rhombohedral Sn4WC5 (R-3m) by ML-r2SCAN => speed of sound (longitudinal) 5.72 km/s
monoclinic Hg2Se3 (C2/m) by ML-r2SCAN+rVV10 => speed of sound (longitudinal) 2.30 km/s
MgZn11Fe (C2/m) by ML-r2SCAN => speed of sound (longitudinal) 4.42 km/s
tetragonal ScMgHfAg (P4mm) by ML-r2SCAN => speed of sound (longitudinal) 4.19 km/s
rhombohedral SrMgPdAl (R3m) by ML-r2SCAN => speed of sound (longitudinal) 4.20 km/s
orthorhombic La6Th6GaPb6 (Cmme) by ML-r2SCAN => speed of sound (longitudinal) 3.14 km/s
cubic Cs2CaFeO6 (Fm-3m) by ML-r2SCAN+U => speed of sound (longitudinal) 5.31 km/s
ScHf2Rh4Si4 (Immm) by ML-r2SCAN => speed of sound (longitudinal) 6.00 km/s
orthorhombic K2CaSe2 (Pbca) by ML-r2SCAN+rVV10 => speed of sound (longitudinal) 3.57 km/s
cubic LaZr2Sc20 (Fd-3m) by ML-r2SCAN => speed of sound (longitudinal) 5.24 km/s
orthorhombic Sc2ZnSi2Te8 (Pbca) by ML-r2SCAN => speed of sound (longitudinal) 3.06 km/s
orthorhombic CaZn3Li2 (Cmcm) by ML-r2SCAN => speed of sound (longitudinal) 4.14 km/s
Mg2Co9Ni7 (P-42m) by ML-r2SCAN => speed of sound (longitudinal) 5.83 km/s
monoclinic Pd2In5 (C2/c) by ML-r2SCAN => speed of sound (longitudinal) 3.66 km/s
ZrMnGe (Pnma) by ML-r2SCAN => speed of sound (longitudinal) 5.75 km/s
Ba4SrFeTa2O12 (Cm) by ML-r2SCAN+U => speed of sound (longitudinal) 5.26 km/s
orthorhombic Ca3Au4Ga7 (Immm) by ML-r2SCAN => speed of sound (longitudinal) 3.85 km/s
tetragonal Nb4In (I4/m) by ML-r2SCAN => speed of sound (longitudinal) 5.11 km/s
monoclinic scandium disilicate (Sc2Si2O7) (C2/m) by ML-r2SCAN => speed of sound (longitudinal) 8.96 km/s
cubic Ti5Te2Se4 (Fm-3m) by ML-r2SCAN => speed of sound (longitudinal) 4.73 km/s
monoclinic potassium lutetium diphosphate (KLuP2O7) (P2_1/c) by ML-r2SCAN => speed of sound (longitudinal) 4.25 km/s
hexagonal SmAgGa (P-62m) by ML-r2SCAN => speed of sound (longitudinal) 3.91 km/s
tetragonal Ta4AuPdC2 (P-4m2) by ML-r2SCAN => speed of sound (longitudinal) 4.90 km/s
Sr6HfZr2MnO14 (P4/mmm) by ML-r2SCAN+U => speed of sound (longitudinal) 6.75 km/s